Machine-learning estimates, not calculations

We ran ML-estimated r²SCAN+rVV10 on the Pm-3m HfIr3 (100)/Cmc21 Bi2SiO5 (100) interface (remark: this method failed a lab check: work of separation) and found that its work of separation per unit area is 3.3 J m⁻².
We ran ML-estimated r²SCAN+rVV10 on the P4/mcc TaTe4 (110)/I4/mmm In (001) interface and found that its work of separation per unit area is 0.59 J m⁻².
When the R32 Ni3Se2 (11-20)/P41212 SiO2 (100) interface is calculated with ML-estimated r²SCAN+rVV10 (remark: this method failed a lab check: work of separation), the work of separation per unit area is 2.2 J m⁻².
We ran ML-estimated r²SCAN+rVV10 on the Pm-3m Fe4N (111)/R-3 CaMgC2O6 (10-14) interface (remark: this method failed a lab check: work of separation) and found that its work of separation per unit area is 0.82 J m⁻².